{"compound": "Zn(0001) on ThO2(110) (fluorite structure)", "method": "ML-r²SCAN+rVV10 with HSE06 band edges", "electron barrier [eV]": 2.8}
{"compound": "film of a-Hf0.6Si0.4S1.71N0.19 on GaSb", "method": "ML-r²SCAN with hybrid band edges", "remark": "a learned potential made the glass; this method failed a lab check", "electron barrier [eV]": 1.5}
{"compound": "CuHo2KO4", "space_group": "P-3m1, trigonal", "system": "300 K", "method": "ML-r²SCAN+rVV10", "isotopically pure lattice thermal conductivity [W/(m K)]": 10}
{"compound": "Y7Cu16TcO32", "space_group": "C2", "method": "ML-r²SCAN+U+rVV10", "formation energy [eV/atom]": -1.8}
{"compound": "amorphous La66Al19Hf8Y7 oxynitride with 36% N", "method": "ML-r²SCAN+rVV10", "remark": "a learned potential made the glass", "density [g/cm³]": 6.0}
{"compound": "YSiSrON glass (17.5 at.% Y, 14.4 at.% Si, 11.8 at.% Sr, 34.9 at.% O and 21.4 at.% N)", "method": "ML-r2SCAN", "remark": "a learned potential made the glass", "estimated gap with tail states [eV]": 2.8}
{"compound": "strontium dialuminate (SrAl4O7)", "space_group": "C2/c, monoclinic", "system": "neutral aluminum vacancy, Al-rich limit", "method": "ML-r2SCAN", "formation energy [eV]": 12.5}
{"compound": "Fm-3m CsH(100) on Fm-3m CaF2(111)", "method": "ML-r²SCAN+rVV10 with HSE06 band edges", "valence offset (film less substrate) [eV]": 5.4}